Surrogate-model predictions for known or invented materials (not calculations)

Task: estimate the ML-DFT-r2SCAN result for Al with F in solid solution (500 K).
Answer: grain-boundary segregation free energy ΔG_seg -0.77 eV

Q: What does ML-DFT-r2SCAN give for a dilute Sn dopant in silver (Ag) (#225)?
A: The enthalpy of solution from the pure element is 0.04 eV.

Task: estimate the ML-r²SCAN+rVV10 with HSE06 band edges result for Ta (100)/AlGaAs₂ (100) [zincblende (110)] (remark: this method failed a lab check).
Answer: Schottky barrier height for electrons 0.90 eV

Task: estimate the ML-DFT-r2SCAN result for K₃NaGe₂Si₂ (#62).
Answer: formation energy per atom -0.21 eV/atom

Q: What does ML-DFT-r2SCAN give for Zn in Ni at 650 K?
A: The grain-boundary segregation free energy ΔG_seg is -0.17 eV.

Q: What does ML-r²SCAN with hybrid band edges give for the SiGe–amorphous Si₀.₂Ge₀.₈O₂ interface (remark: a learned potential made the glass; this method failed a lab check)?
A: The conduction band offset (Ge₀.₈Si₀.₂O₂ relative to SiGe) is 1.34 eV.

Q: What does ML-HSE06 + spin-orbit coupling give for the junction between In₀.₃₇₅Al₀.₃₇₅Ga₀.₂₅As₀.₈₁₂₅P₀.₁₈₇₅ and GaSb₀.₃₇₅As₀.₆₂₅, strained to InP (110) (remark: this method failed a lab check)?
A: The conduction band offset (GaAs₀.₆₂₅Sb₀.₃₇₅ relative to In₀.₃₇₅Al₀.₃₇₅Ga₀.₂₅As₀.₈₁₂₅P₀.₁₈₇₅) is -0.07 eV.

Task: estimate the ML-DFT-r2SCAN result for a neutral Zn vacancy in BaSc2Zn2Ag2 (P212121) (Zn-rich).
Answer: formation enthalpy 1.19 eV

Task: estimate the ML-r²SCAN+rVV10 result for MoN (101̄0) on a KF (100) substrate (remark: this method failed a lab check).
Answer: work of interfacial separation 0.69 J m⁻²

Q: What does ML-r²SCAN+rVV10 with HSE06 band edges give for Li on Na's site in Na2SiS3 (Cmc21) (remark: further charges may be stable)?
A: The (0/-) acceptor level above the valence band is 3.78 eV.

Q: What does ML-r²SCAN+rVV10 give for NaYS₂ (101̄4) on a TiO₂ (101) [I4₁/amd] substrate (remark: this method failed a lab check)?
A: The work of interfacial separation is 0.75 J m⁻².

Q: What does ML-r²SCAN+U give for Ga and Pd on each other's sites in GaPdO3 (R-3c) (charge: 0)?
A: The site-exchange energy for two neighboring atoms is 0.29 eV.

Q: What does ML-DFT-r2SCAN give for a dilute In dopant in face-centered cubic rhodium?
A: The enthalpy of solution from the pure element is -0.41 eV.

Q: What does ML-DFT-HSE06 give for Li3NbO4 (P4122)?
A: The estimated E_g is 5.67 eV.

Q: What does ML-DFT-r2SCAN give for melt-quenched amorphous La₂O₃–B₂O₃–Y₂O₃–Ga₂O₃ (30 mol% La₂O₃, 29 mol% B₂O₃, 21 mol% Y₂O₃, 20 mol% Ga₂O₃) (remark: a learned potential made the glass)?
A: The static dielectric constant is 15.3.

Q: What does ML-DFT-r2SCAN give for Ca₆HfCoO₉ (#174)?
A: The compression modulus is 119 GPa.

Q: What does ML-DFT-HSE06 give for SrInPdI₅ (#15)?
A: The electronic part of the relative permittivity (ε_el) is 4.69.

Q: What does ML-r²SCAN+rVV10 with HSE06 band edges give for Sc (0001) on a LaAlO₃ (112̄0) substrate?
A: The Schottky barrier height for electrons is 0.84 eV.

Task: estimate the ML-r²SCAN+rVV10 result for GeAs₂ (2L) (remark: this method failed a lab check).
Answer: interlayer separation energy 0.319 J m⁻²

Task: estimate the ML-r²SCAN+U+rVV10 result for CdMn₅Cl₁₂ (#12).
Answer: CBM effective mass 1.76 m_e

Task: estimate the ML-r²SCAN with HSE06 band edges result for the Ir₂Si/CdSe (101̄0) interface (remark: this method failed a lab check).
Answer: Schottky barrier height for electrons 0.06 eV

Q: What does ML-HSE06 + spin-orbit coupling give for the junction between ZnTe₀.₃₇₅S₀.₆₂₅ and Al₀.₇₅In₀.₂₅As, strained to GaAs (001) (remark: this method failed a lab check)?
A: The valence band offset (ZnS₀.₆₂₅Te₀.₃₇₅ relative to In₀.₂₅Al₀.₇₅As) is -0.21 eV.

Q: What does ML-RPBE give for a (130)-oriented surface of Ti₄GaN₂ (#63)?
A: The DFT-RPBE adsorption energy E_ads of Cl is -2.32 eV.

Q: What does ML-r²SCAN+rVV10 give for melt-quenched amorphous Ge₂₁As₂₁Se₅₈ (at.%) (remark: a learned potential made the glass)?
A: The Young's modulus is 16.5 GPa.